# Approximate values from a learned model for real and hypothetical materials (not simulated directly)

With ML-DFT-r2SCAN, we obtain for PrSmAl2O6 (space group R32) a G of 123 GPa.
With an ML model of the study of a defect (r²SCAN, against HSE06's band edges), we obtain for interstitial H in Ba3Y2O6 (space group I4/mmm) (remark: further charges may be stable) an energy of formation of the defect with the Fermi energy at the gap centre, in the growth limit that favours it of 0.40 eV.
With ML-DFT-r2SCAN, we obtain for melt-quenched amorphous Si₀.₈₆Sc₀.₁Y₀.₀₄O₁.₉₃ (remark: a learned potential made the glass) a predicted band gap including tail states of 4.75 eV.
With ML-r²SCAN and r²SCAN+rVV10, we obtain for monoclinic PtSiSeS₂ (space group C2/m, #12) a static dielectric constant κ of 7.6.